RuGa2MoO6 (space group C2/c) by ML-r2SCAN+U → zero-point energy correction 71 meV per atom
TlInSb2 (space group F-43m) by ML-r2SCAN+rVV10 → zero-point energy correction 19 meV per atom